Estimates for ideal, clean interfaces

Q: What does ML-r2SCAN+rVV10 give for PdGe(111) covered by hexagonal C(0001)?
A: The work of separation is 0.6 J/m^2.